# Estimates from a network trained on simulations for known or invented materials (not first-principles results)

formula & space group & case & method & result \\
\hline
YCo2 & Fd-3m & (311) surface & ML-RPBE & energy of adsorption of OH (GGA-RPBE) -1.8 eV \\
Cu1 Fe2 In6 Nb3 & P-62m, #189 & (30-31)-oriented surface & ML-RPBE & energy of hydrogen adsorption with the revised Perdew–Burke–Ernzerhof (RPBE) functional -0.5 eV \\
O1 Sc3 Zr1 & Cm, #8 & (13-2)-oriented surface & ML-RPBE & energy of oxygen adsorption with the revised Perdew–Burke–Ernzerhof (RPBE) functional -3.6 eV \\
Ca2Si2Sb3P & C2 & (20-3) surface & ML-BEEF-vdW, on RPBE's structures & BEEF-vdW adsorption energy of CO -0.5 eV \\
Ca4 Pt1 & Cmce, #64 & (110)-oriented surface & ML-r2SCAN & adsorption energy of NH3 calculated with the r²SCAN functional -0.8 eV \\
Au1 Pt6 Si1 & C2/m, #12 & (31-2)-oriented surface & ML-r2SCAN & S adsorption energy (r2SCAN) -1.7 eV \\
Au3 Pt2 Rh1 & P2/m, #10 & (001)-oriented surface & ML-RPBE & energy of oxygen adsorption with the revised Perdew–Burke–Ernzerhof (RPBE) functional 2.7 eV \\
Al2 Co2 Sr1 & I4/mmm, #139 & (001)-oriented surface & ML-RPBE & energy of carbon adsorption with the revised Perdew–Burke–Ernzerhof (RPBE) functional 2.7 eV \\
Ca2 Ge5 Rh3 & Ibam, #72 & (130)-oriented surface & ML-RPBE & energy of hydrogen adsorption with the revised Perdew–Burke–Ernzerhof (RPBE) functional -0.1 eV \\
ordered MoAs1.5P0.5 & Cm, #8 & (131)-oriented surface & ML-RPBE & energy of adsorption of OH (GGA-RPBE) -0.2 eV \\
Sc3Pt4Al7 & C2/m & (112) surface & an ML model of the study of adsorption in HSE06 (starting from r2SCAN's structures) & CO adsorption energy (HSE06) -1.4 eV \\
Al1 Ge1 & Pm-3m, #221 & (110)-oriented surface & ML-BEEF-vdW, on RPBE's structures & E_ads(C) from BEEF-vdW 3.1 eV \\
Fe2Pd6Ga & C2/m & (001) surface & an ML model of the study of adsorption in HSE06+D4 (starting from r2SCAN's structures) & OH adsorption energy (HSE06+D4) 0.1 eV \\
Ge10 Rh14 Ru1 Ta3 & Pmmn, #59 & (111)-oriented surface & an ML model of the study of adsorption in HSE06+D4 (starting from r2SCAN's structures) & CO adsorption energy (HSE06+D4) -2.3 eV \\
As2 Ni2 Pr1 & I4/mmm, #139 & (111)-oriented surface & ML-RPBE & energy of oxygen adsorption with the revised Perdew–Burke–Ernzerhof (RPBE) functional 0.0 eV \\
C6 Hf5 W1 & C2/m, #12 & (10-1)-oriented surface & ML-BEEF-vdW, on RPBE's structures & E_ads(O) from BEEF-vdW -0.1 eV \\
As8 S12 Sc1 Ta14 & P4/mmm, #123 & (201)-oriented surface & ML-RPBE & energy of hydrogen adsorption with the revised Perdew–Burke–Ernzerhof (RPBE) functional -0.5 eV \\
Ac2 H4 S2 Sr1 & I4/mmm, #139 & (116)-oriented surface & an ML model of the study of adsorption in HSE06+D4 (starting from r2SCAN+rVV10's structures) & HSE06+D4 adsorption energy of oxygen 0.4 eV \\
Bi8 In1 Sr4 & Pmm2, #25 & (111)-oriented surface & ML-RPBE & energy of oxygen adsorption with the revised Perdew–Burke–Ernzerhof (RPBE) functional -0.1 eV \\
Ca3Zn8Ag7 & C2/m & (11-2) surface & an ML model of the study of adsorption in HSE06+D4 (starting from r2SCAN's structures) & HSE06+D4 adsorption energy of hydrogen -0.3 eV \\
ordered IrTe1.5Se1.5 & P2_1, #4 & (101)-oriented surface & ML-r2SCAN & H adsorption energy (r2SCAN) -0.6 eV \\
As1 N1 Y2 & P-4m2, #115 & (101)-oriented surface & ML-RPBE & energy of carbon adsorption with the revised Perdew–Burke–Ernzerhof (RPBE) functional 3.0 eV \\
Al8 Co2 Ge1 Hf7 Si7 & Pnma, #62 & (001)-oriented surface & ML-r2SCAN & H adsorption energy (r2SCAN) -0.3 eV \\
Ag1 Ca2 Sr8 & Immm, #71 & (103)-oriented surface & ML-RPBE & energy of hydrogen adsorption with the revised Perdew–Burke–Ernzerhof (RPBE) functional -0.6 eV \\